Machine-learning estimates for materials that may not exist:

With ML-HSE06 on a learned potential's paths, we obtain for Ge diffusion via vacancies in orthorhombic LiK3Ge4 (#62) (path: the easiest) a migration barrier of 0.94 eV.
With ML-r2SCAN on a learned potential's paths, we obtain for Pd diffusion via vacancies in tetragonal PdScY2 (#123) (path: the easiest) a migration barrier of 1.21 eV.
Calculations on migration of the Ag interstitial in triclinic NbAgSb2Se6 (#1) (ion charge: 1, path: the easiest) with ML-r2SCAN+rVV10 on a learned potential's paths yield a migration barrier of 0.33 eV.
Calculations on Cr diffusion via vacancies in orthorhombic CrZrAs (#62) (path: the easiest) with ML-r2SCAN on a learned potential's paths yield a migration barrier of 1.53 eV.
Calculations on B diffusion via vacancies in hexagonal ScB2 (#191) (path: the easiest) with ML-r2SCAN on a learned potential's paths yield a migration barrier of 2.28 eV.
Calculations on Te migration by the vacancy mechanism in Sb3Te7 (C2) (path: the easiest) with ML-r2SCAN+rVV10 on a learned potential's paths yield a migration barrier of 0.59 eV.
With ML-HSE06 on a learned potential's paths, we obtain for migration of the W interstitial in tetragonal WCoBO6 (#126) (ion charge: 2, path: the easiest) a migration barrier of 1.95 eV.
With ML-r2SCAN on a learned potential's paths, we obtain for O diffusion via vacancies in rhombohedral Y6TeO12 (#148) (ion charge: -2, path: the easiest) a migration barrier of 1.04 eV.
Calculations on Li diffusion via vacancies in tetragonal BaLiN (#129) (ion charge: 3, path: the easiest) with ML-r2SCAN on a learned potential's paths yield a migration barrier of 0.71 eV.
Calculations on La diffusion via vacancies in tetragonal Rh5MgLa12 (#83) (path: the easiest) with ML-r2SCAN on a learned potential's paths yield a migration barrier of 0.55 eV.
Calculations on Te diffusion via vacancies in orthorhombic Bi2Te3 (#70) (ion charge: -2, path: the easiest) with ML-r2SCAN+rVV10 on a learned potential's paths yield a migration barrier of 1.11 eV.
Calculations on migration of the Ge interstitial in tetragonal Rh2PrGe2 (#139) (path: the easiest) with ML-r2SCAN on a learned potential's paths yield a migration barrier of 0.52 eV.
Calculations on Nb diffusion via vacancies in tetragonal Nb7Ge4C (#127) (path: the easiest) with ML-r2SCAN on a learned potential's paths yield a migration barrier of 2.53 eV.
With ML-HSE06 on a learned potential's paths, we obtain for Sr diffusion via vacancies in monoclinic SrCsAsO3 (#14) (ion charge: 3, path: the easiest) a migration barrier of 1.39 eV.
With ML-r2SCAN+U on a learned potential's paths, we obtain for Al migration by the vacancy mechanism in MgAl2O4 (P4122) (charge: 3, path: the easiest) a migration barrier of 1.55 eV.
Calculations on migration of the Ce interstitial in hexagonal UCe2Se3S3 (#189) (path: the easiest) with ML-r2SCAN+rVV10 on a learned potential's paths yield a migration barrier of 1.24 eV.